Estimated by a model fitted to DFT

With ML-predicted HSE, we obtain for a complex of La at the Hf position and a vacancy on the Hf sublattice in m-hafnium(IV) oxide (remark: shallow levels aren't counted) a (−3/−1) level's depth below the conduction band minimum of 3.55 eV. Calculations on a complex of W at the In position and a vacancy on the P sublattice in indium monophosphide with ML-predicted HSE yield a binding energy E_b (Fermi energy at the valence band edge, positive means attraction) of -0.84 eV.